Output of a DFT surrogate for possibly hypothetical materials.

When Al9GaFePd2 (space group C2/m) is calculated with ML-r2SCAN, the reflectivity for light of wavelength 450 nm is 61 %.
When ErZrZn4 (space group P6/mmm) is calculated with ML-r2SCAN, the second-order elastic constant C44 is 64 GPa.